{"formula": "Hf2Pd3Cu", "sg": "P4mm", "xc": "ML-DFT-r2SCAN", "bulk resistivity at room temperature [μΩ·cm]": 10.4}